A fitted model's guesses for materials that may not exist:

At the ML-r2SCAN level, intermetallic Ni3CuIn2 (space group #15) shows a formation energy of -0.08 eV/atom.